Estimates for ideal, clean interfaces

ML-predicted r²SCAN+rVV10 gives Fm-3m ZrC(100) on C2/m TaSb2(001) a work of separation of 2.92 J/m².
ML-predicted r²SCAN+rVV10 gives a Co2MnGe(111)/PrNbO4(22-1) junction (remark: this method failed a lab check: work of separation) a work of separation of 1.9 J/m².
ML-predicted r²SCAN+rVV10 gives a CoSi2(110)/InTaO4(110) junction (remark: this method failed a lab check: work of separation) a work of separation of 1.57 J/m².
ML-predicted r²SCAN+rVV10 gives a Ba2ZnO3(010)/BaZrO3(110) junction a work of separation of 1.05 J/m².
ML-predicted r²SCAN+rVV10 gives a MnSb(10-10)/V3B2(110) junction a work of separation of 3.27 J/m².
ML-predicted r²SCAN+rVV10 gives a Ti5Si3(0001)/Dy(10-11) junction a work of separation of 2.85 J/m².
ML-predicted r²SCAN+rVV10 gives a Pd4Se(100)/AlGaN2(100) [wurtzite (11-20)] junction (remark: this method failed a lab check: work of separation) a work of separation of 2.56 J/m².
ML-predicted r²SCAN+rVV10 predicts that Cmc21 BaZnF4(010) on Fm-3m LiI(110) has a work of separation of 0.64 J/m².
ML-predicted r²SCAN+rVV10 gives I4/mcm Ni2B(101) on P63/mcm Zr5Si3(0001) a work of separation of 4.07 J/m².
ML-predicted r²SCAN+rVV10 predicts that R-3m Al4C3(0001) on Immm Sr2PdO3(101) has a work of separation of 0.91 J/m².
ML-predicted r²SCAN+rVV10 predicts that a TbZn(110)/ZrS(001) junction has a work of separation of 1.66 J/m².
ML-predicted r²SCAN+rVV10 gives a PdAs2(111)/CuPN2(100) junction (remark: this method failed a lab check: work of separation) a work of separation of 2.09 J/m².